Output of a DFT surrogate for real and hypothetical materials (not first-principles results)

Compound, Symmetry, Case, Theory, Remark, Result
Sc2MgNi2, P4/mmm, -, ML-r²SCAN, -, plasma frequency 4.35 eV
"amorphous tantalum hafnium titanium oxide (Hf/(Ta+Hf+Ti) = 0.26, Ti/(Ta+Hf+Ti) = 0.24)", -, -, ML-r²SCAN+rVV10, a learned potential made the glass, Young's modulus 108 GPa
"TcZr–a-ZrO₂ interface, with 2 interfacial O atoms per nm²", -, -, ML-r²SCAN, a learned potential made the glass; this method failed a lab check, effective work function 3.74 eV
double-layer RhTeCl, -, -, ML-r²SCAN+rVV10, this method failed a lab check, work of separation 0.290 J/m²
InGaTe3, R-3, -, ML-HSE06, -, electronic permittivity 10.6
(101) tetragonal MgBeTe₂ surface, P4̄m2, -, ML-r²SCAN+rVV10, -, surface energy 0.53 J/m2
orthorhombic Ba₂BiCoO₅, Fmm2, -, ML-r²SCAN+U, -, bulk modulus 72 GPa
PbHfO3/Ca0.5Pb0.5Hf0.25Ge0.75O3 on GdScO3(001), -, -, an ML model of a dielectric-dependent hybrid+SOC, this method failed a lab check, hole barrier from the first layer into the second -0.10 eV
monoclinic MnBi₈IrBr₄, P2, -, ML-r²SCAN+rVV10, -, plasma frequency 1.25 eV
(101̄) monoclinic Ni₂ZnB surface, C2/m, -, ML-RPBE, -, adsorption energy of H by RPBE -0.28 eV
rhombohedral MgInAsS, R3m, V_As, ML-HSE06, further charges may be stable, transition level above valence band (+1/0) 0.75 eV
IrGe deposited on α-Ga₂O₃(0001), -, -, ML-r²SCAN, -, interface energy 1.47 J/m²
cubic CaLaBe₃Al₃Ru₂, Pm3̄m, -, ML-r²SCAN, -, plasma frequency 3.83 eV
La2ZrS5, Pnma, (001) surface, ML-r²SCAN, -, surface energy 0.62 J/m2
YF3, Pnma, "Mg on Y's site, in the growth that favours it most", ML-r²SCAN with HSE06 band edges, further charges may be stable, formation energy with Fermi level in mid gap -1.07 eV
(101̄) monoclinic LaW₂As₅ surface, P2₁/c, -, ML-r²SCAN+rVV10, -, surface energy 1.05 J/m2
(110) monoclinic TiPoO₄ surface, P2/c, -, ML-r²SCAN+rVV10, -, ionization energy 6.47 eV
orthorhombic YMg₃N₃, Pnma, -, ML-r²SCAN, without LO-TO splitting, top optical phonon 674 cm-1
trigonal NbMnAsC, P3̄m1, -, ML-r²SCAN, -, plasma frequency 3.01 eV
a-P₀.₆Hf₀.₄O₂.₃/GaN interface, -, -, ML-r²SCAN with hybrid band edges, a learned potential made the glass; this method failed a lab check, electron barrier 3.71 eV
ZrGa deposited on InAs(001), -, -, ML-r²SCAN, -, interface energy -0.20 J/m²
GdScTa2O8, Cmm2, -, ML-PBE0, -, predicted band gap 5.98 eV
tetragonal Zr₂MoTe₂, I4/mmm, -, ML-r²SCAN, without LO-TO splitting, top optical phonon 250 cm-1
In0.3125Al0.6875N/AlN on GaN(10−10), -, -, ML-HSE06+SOC, this method failed a lab check, hole barrier from the first layer into the second 0.52 eV